Estimates from a network trained on simulations for possibly hypothetical materials (not first-principles results).

Te10H32CoN6O16S2 [P-1, no. 2] by ML-HSE → estimated band gap 2.86 eV